{"compound": "Zr₁₀Si₂TeP₃Pt", "space_group": "C2/m, No. 12", "method": "ML-DFT-r2SCAN", "absorptive part of the interband relative permittivity at 1.5 eV": 24.4}
{"compound": "Pb₅TeS₄", "space_group": "R3̄m, No. 166", "method": "ML-r2SCAN+rVV10", "splitting between the lowest and second-lowest conduction bands [eV]": 0.69}
{"compound": "RbBaVS₄", "space_group": "Pnma, No. 62", "system": "T = 300 K", "method": "ML-r2SCAN+rVV10", "median heat-carrier speed [km/s]": 1.62}
{"compound": "V₁₁Mn", "space_group": "Cmmm, No. 65", "method": "ML-DFT-r2SCAN", "product of resistivity and electron mean free path along the least favourable axis [×10⁻¹⁶ Ω m²]": 8.8}
{"compound": "Lu₄Cu₂O₇", "space_group": "P2₁/m, No. 11", "method": "ML-DFT-r2SCAN", "C66 [GPa]": 53.3}
{"compound": "Tm2O2S", "space_group": "P-3m1", "method": "ML-DFT-r2SCAN", "ω_max [1/cm]": 581}
{"compound": "CaMn₂NbAg₂Pd₂", "space_group": "F4̄3m, No. 216", "method": "ML-DFT-r2SCAN", "total DOS at the Fermi energy calculated with SOC [per eV per atom]": 0.523}
{"compound": "Tb2Zr3Ga4Cu8Ge3", "space_group": "P31m", "method": "ML-DFT-r2SCAN", "remark": "4f moments left out", "magnitude of the spin polarisation of the Fermi-level density of states [%]": 3.1}